Machine-learning estimates, not calculations

## Pd2B(010) covered by BaMoO3(110)
surrogate r2SCAN+rVV10 results
work of interfacial separation: 1.2 J m-2

## Te(10-10) covered by Cd(0001)
surrogate r2SCAN+rVV10 results
remark: this method failed a lab check: work of separation
work of interfacial separation: 0.5 J m-2

## Na(110) coating on C(001) (diamond type)
surrogate r2SCAN+rVV10 results
remark: this method failed its lab check
work of separation (WoS): 1.2 J m-2

## Fm-3m HoAs(100) on Fm-3m Rb2O(111)
surrogate r2SCAN+rVV10 results
remark: this method failed a lab check: work of separation
work of interfacial separation: 0.4 J m-2

## Pt3Ge(211) covered by Ag(110)
surrogate r2SCAN+rVV10 results
work of interfacial separation: 2.3 J m-2

## LaScO3(100) covered by Al(100)
surrogate r2SCAN+rVV10 results
remark: this method failed a lab check: work of separation
work of interfacial separation: 1.3 J m-2

## Sb2Te(0001) covered by NbIr(101)
surrogate r2SCAN+rVV10 results
work of interfacial separation: 1.8 J m-2

## Ni3Se2(10-11) covered by Mg(10-11)
surrogate r2SCAN+rVV10 results
work of interfacial separation: 1.4 J m-2